Machine-learning estimates, not calculations

Within estimated HSE06, the nearest-neighbour configuration of the V_B defect and Mg substituting for B in cubic BN is found to have a binding energy of the neutral pair of 2.29 eV.